compound	method	remark	ε(0)
melt-quenched amorphous Ca21Al19S60	ML-DFT (r2SCAN)	a learned potential made the glass	11
melt-quenched amorphous Hf0.5Si0.41Zr0.09O1.455N0.364	ML-DFT (r2SCAN)	a learned potential made the glass	13
amorphous Ge27Ga7Se66	ML-DFT (r2SCAN)	a learned potential made the glass	9
amorphous Ta71Zr17Cr12 oxide	ML-DFT (r2SCAN)	a learned potential made the glass	19
melt-quenched amorphous 47.7Ta2O5–32.4Nb2O5–19.8HfO2 (mol%)	ML-DFT (r2SCAN)	a learned potential made the glass	20
melt-quenched amorphous Ge0.59B0.41O0.916N0.586	ML-DFT (r2SCAN)	a learned potential made the glass	6.8
melt-quenched amorphous 31.3B2O3–47.3TiO2–21.4La2O3 (mol%)	ML-DFT (r2SCAN)	a learned potential made the glass	16
amorphous Si71Ti27Al2 oxynitride with 64% N	ML-DFT (r2SCAN)	a learned potential made the glass	11
melt-quenched amorphous Ga0.55P0.45O0.6N0.9	ML-DFT (r2SCAN)	a learned potential made the glass	10
melt-quenched amorphous 37In2O3–26ZnO–19.2SnO2–17.8MgO (mol%)	ML-DFT (r2SCAN)	a learned potential made the glass	15
melt-quenched amorphous 68MgO–18HfO2–14SiO2 (mol%)	ML-DFT (r2SCAN)	a learned potential made the glass	11
melt-quenched amorphous 44.1Ta2O5–36Bi2O3–19.8TiO2 (mol%)	ML-DFT (r2SCAN)	a learned potential made the glass	25
amorphous Sb36Ge56Se8	ML-DFT (r2SCAN)	a learned potential made the glass	31
melt-quenched amorphous 31.5Al2O3–25.8P2O5–38.7SiO2–4K2O (mol%)	ML-DFT (r2SCAN)	a learned potential made the glass	4.9
melt-quenched amorphous 32Al2O3–32In2O3–36.1GeO2 (mol%)	ML-DFT (r2SCAN)	a learned potential made the glass	11
amorphous Ge17S65Te18	ML-DFT (r2SCAN)	a learned potential made the glass	9
melt-quenched amorphous As8Se63Te29	ML-DFT (r2SCAN)	a learned potential made the glass	18
melt-quenched amorphous B0.8Al0.2O0.516N0.656	ML-DFT (r2SCAN)	a learned potential made the glass	5.7
amorphous Si71Al29 oxynitride with 19% N	ML-DFT (r2SCAN)	a learned potential made the glass	5.7
melt-quenched amorphous Si63H27N10 (density 2.330 g/cm³)	ML-DFT (r2SCAN)	a learned potential made the glass	14
amorphous Ba43Sr42Mg8Bi7 oxide	ML-DFT (r2SCAN)	a learned potential made the glass	16
melt-quenched amorphous 82.4SiO2–12.4B2O3–5.3P2O5 (mol%)	ML-DFT (r2SCAN)	a learned potential made the glass	3.8
amorphous Hf73W27 oxide	ML-DFT (r2SCAN)	a learned potential made the glass	16
melt-quenched amorphous As24Sn10S66	ML-DFT (r2SCAN)	a learned potential made the glass	10
melt-quenched amorphous Si0.65Al0.35O0.73N0.73	ML-DFT (r2SCAN)	a learned potential made the glass	8
melt-quenched amorphous As20Ge12Se68	ML-DFT (r2SCAN)	a learned potential made the glass	9
melt-quenched amorphous Si68N22H10 (density 2.346 g/cm³)	ML-DFT (r2SCAN)	a learned potential made the glass	13
melt-quenched amorphous 52.4SiO2–14.9B2O3–28.6ZnO–4.2P2O5 (mol%)	ML-DFT (r2SCAN)	a learned potential made the glass	5.2
amorphous Hf76La24 oxynitride with 39% N	ML-DFT (r2SCAN)	a learned potential made the glass	24
melt-quenched amorphous Zn0.71B0.29O0.584N0.374	ML-DFT (r2SCAN)	a learned potential made the glass	11
melt-quenched amorphous 50.8B2O3–18.6Ta2O5–22TiO2–8.5SrO (mol%)	ML-DFT (r2SCAN)	a learned potential made the glass	9
melt-quenched amorphous 26.6In2O3–25.3SnO2–25.3WO3–22.8ZnO (mol%)	ML-DFT (r2SCAN)	a learned potential made the glass	16